Estimates from a network trained on simulations

ML-r²SCAN run on AuNbScMg (#75) finished: volume = 19.0 Å³/atom
ML-r2SCAN+rVV10 shifted to the HSE06 gap run on Na2PbPuS4 (P21/c) finished: onset of direct absorption at 1 per μm = 1.20 eV
ML-r2SCAN+rVV10 run on calcium sulphide (CaS) (#225), (100) surface finished: predicted gap at face = 2.78 eV
ML-r²SCAN run on MnAs3S6 (P-31c) finished: zero point energy = 34.9 meV/atom
ML-r²SCAN run on Si2PS (#164) finished: Young's modulus = 60 GPa
ML-r2SCAN + SOC run on MgTlSbI6 (#149) finished: conduction spin splitting coefficient α = 0.6479 eV Å
ML-r2SCAN+rVV10 shifted to the HSE06 gap run on NaH30C31N5O11 (#11) finished: refractive index at 589 nm (along c) = 1.85
ML-r2SCAN+rVV10 run on CuS5N2H5Br (#2) finished: minimum lattice thermal conductivity = 0.642 W/(m K)
ML-r2SCAN+rVV10 run on PuNp2Na3Se6 (#12) finished: electron density of states mass = 7.9 m_e
ML-r²SCAN run on Rh2MnSc (#123) finished: elastic constant (C11) = 249 GPa
ML-r²SCAN run on CoGeTe2 (#166) finished: largest atomic moment = 0.95 μB
ML-r²SCAN run on ScZnO2 (#166) finished: hole mass (in the ab plane) = 0.52 m_e